Estimated by a model fitted to DFT

C-terminated Ti3AlC (111) with a La (111) overlayer; ML-r2SCAN+rVV10 (remark: this method has passed no lab check, and failed one on pairs that react); ideal work of separation (W_sep): 3.03 J m⁻²